Surrogate-model predictions

Within ML-predicted HSE06 hybrid DFT, B on Zr's site next to W on Hf's site in HfZrO4 in Pc (an ordered alloy) (remark: shallow levels aren't counted) is found to have an acceptor level (0/−1) above Ev of 3.78 eV. Within estimated HSE06 hybrid DFT, interstitial H neighboring substitutional Ga on the C site (H(i)–Ga(C)) in 4H-SiC (remark: shallow levels aren't counted) is found to have a donor level (+1/0) above Ev of 0.55 eV.